Surrogate-model predictions

| Crystal | Method | Remark | Work of separation [J/m²] |
|---|---|---|---|
| PdSi(101)/hexagonal BN(0001) junction | ML-predicted r2SCAN+rVV10 | this method failed a lab check: work of separation | 0.38 |
| Co2FeAl(110)/Ag(100) junction | ML-predicted r2SCAN+rVV10 | - | 2.79 |
| CaP(10-10)/SrO(100) junction | ML-predicted r2SCAN+rVV10 | - | 0.85 |
| Tc(0001)/TaSi2(10-11) junction | ML-predicted r2SCAN+rVV10 | - | 4.33 |
| PdAs2(111)/In(101) junction | ML-predicted r2SCAN+rVV10 | - | 1.71 |
| CoAl(110) on W2C(111) | ML-predicted r2SCAN+rVV10 | this method has passed no lab check, and failed one on pairs that react | 3.53 |
| Pd(110)/Fe3O4(110) junction | ML-predicted r2SCAN+rVV10 | - | 2.38 |
| CuPd(110) on Ni2B(101) | ML-predicted r2SCAN+rVV10 | this method has passed no lab check, and failed one on pairs that react | 3.84 |
| Mo5Ge3(110)/NaHF2(01-12) junction | ML-predicted r2SCAN+rVV10 | this method failed a lab check: work of separation | 0.95 |
| Na2PtO2(011)/RbTmS2(10-14) junction | ML-predicted r2SCAN+rVV10 | - | 0.6 |
| IrSi(011)/SrRuO3(010) junction | ML-predicted r2SCAN+rVV10 | - | 2.44 |
| YPt3(111)/NiSb2(010) junction | ML-predicted r2SCAN+rVV10 | - | 2.3 |
| P42/mnm MoO2(101) on I4/mcm Mo5Si3(101) | ML-predicted r2SCAN+rVV10 | - | 3.34 |
| MgPd(110)/TiIr3(110) junction | ML-predicted r2SCAN+rVV10 | - | 3.47 |
| GaPO4(10-10)/CdAs2(110) junction | ML-predicted r2SCAN+rVV10 | - | 0.69 |
| Cu3Au(110)/PrCd(110) junction | ML-predicted r2SCAN+rVV10 | - | 2.76 |